Neural-network predictions for real and hypothetical materials (not first-principles results).

Crystal  Symmetry  Theory  Effective hole mass [m_e]
Cd3F16Ti2Zn  P21212, no. 18  ML-DFT (r2SCAN)  9.0
Mg8Ni3O12  P3112, no. 151  ML-r²SCAN+U+rVV10  6.5
RbKAl2H8  R-3  ML-DFT (r2SCAN)  4.1
CaZnMn3Si5O15  Cmcm  ML-r²SCAN+U  15.0
Hf2TeS3  C2/m  ML-r²SCAN+rVV10  0.45
colquiriite-type CaF6FeLi  -  ML-DFT (r2SCAN)  29.7
FeSb6H11C15N5  P2/c  ML-r²SCAN+rVV10  2.23
BGeMnO5  P21/c, no. 14  ML-r²SCAN+U  4.9
B4ErMo  Pbam, no. 55  ML-DFT (r2SCAN)  0.42
Sr2BiAu2O2F9  P21/c  ML-r²SCAN+U  6.0
In6SnCl8  P-1  ML-r²SCAN+rVV10  0.88
Hf3N14SiTi3Zn7  P-1, no. 2  ML-DFT (r2SCAN)  1.32